These calculated values have been blurred a little, so none is exact

approximate HSE06 run on diamond cubic Si (Fd-3m), one In atom in place of a host Si atom paired with C on the Si sublattice at nearest-neighbour distance finished: binding energy (positive if they attract) (C_Si(0) + In_Si(-1) → C_Si–In_Si(-1)) = 1.06 eV
approximate HSE06 run on α-Al2O3, O monovacancy next to a single C atom replacing O finished: transition level above valence band (+2/+1) = 2.71 eV
approximate HSE06 run on monoclinic HfO2 (P21/c), nearest-neighbour pair of an extra H atom between lattice sites and the N_i defect (remark: H_i–N_i can rearrange into a lower defect) finished: energy of the +4/+3 transition above the valence band top = 0.6 eV
approximate HSE06 run on 4H-SiC, Ga_Si-V_Si pair (remark: Ga_Si–v_Si(-1) can rearrange into a lower defect; Ga_Si–v_Si can rearrange into a lower defect) finished: transition level for -1/-2 relative to the VBM = 1.54 eV
approximate HSE06 run on wurtzite GaN, first-neighbour pair formed by C substituting for Ga and the Sc-on-Ga substitution finished: +1/0 charge-state transition energy above the VBM = 3.05 eV